Estimated by a model fitted to DFT

Q: What does estimated r2SCAN+rVV10 give for ThGe(100)/W5Si3(100)?
A: The work of separation is 2.21 J/m².

Q: What does estimated r2SCAN+rVV10 give for Cu(111) on SrMoO3(110) (cubic perovskite structure) (remark: this method has passed no lab check, and failed one on pairs that react)?
A: The work of separation is 1.4 J/m².

Task: estimate the estimated r2SCAN+rVV10 result for Zr(0001) bonded to rock salt-structured TiC(001) (remark: this method has passed no lab check, and failed one on pairs that react).
Answer: work of separation 3.63 J/m²

Task: estimate the estimated r2SCAN+rVV10 result for YB6(111)/Ba2Nb5O9(001).
Answer: work of separation 1.01 J/m²

Task: estimate the estimated r2SCAN+rVV10 result for R-3c LaCuO3(01-12) on P63/m Nb3Te4(10-10).
Answer: work of separation 3.09 J/m²

Task: estimate the estimated r2SCAN+rVV10 result for Dy(10-11)/ZnGeN2(100) (remark: this method failed a lab check: work of separation).
Answer: work of separation 3.22 J/m²

Task: estimate the estimated r2SCAN+rVV10 result for Ni3Sn4(100)/α-W(110).
Answer: work of separation 3.61 J/m²

Task: estimate the estimated r2SCAN+rVV10 result for TaMoN(001)/Ba3Nb2O8(0001) (remark: this method failed a lab check: work of separation).
Answer: work of separation 0.44 J/m²

Q: What does estimated r2SCAN+rVV10 give for P63/mmc Ti(10-11) on P63/mmc Re(10-10)?
A: The work of separation is 5.49 J/m².

Q: What does estimated r2SCAN+rVV10 give for PaN(100)/TiSi2(001) (Cmcm)?
A: The work of separation is 2.25 J/m².

Q: What does estimated r2SCAN+rVV10 give for PtSe2(0001)/NdGa2(0001)?
A: The work of separation is 2.01 J/m².

Task: estimate the estimated r2SCAN+rVV10 result for Co2MnAl(110)/LiZnN(110) (remark: this method failed a lab check: work of separation).
Answer: work of separation 2.55 J/m²

Task: estimate the estimated r2SCAN+rVV10 result for YMg(100)/Ta3AlC2(0001).
Answer: work of separation 3.11 J/m²

Q: What does estimated r2SCAN+rVV10 give for BaSnO3(110)/ScF3(100)?
A: The work of separation is 1.9 J/m².

Task: estimate the estimated r2SCAN+rVV10 result for I4/mmm Y2BiO2(001) on R-3m LiRhO2(10-14) (remark: this method failed a lab check: work of separation).
Answer: work of separation 3.29 J/m²

Q: What does estimated r2SCAN+rVV10 give for P63/mmc Co(0001) on Cmcm Zr3AlN(001)?
A: The work of separation is 3.77 J/m².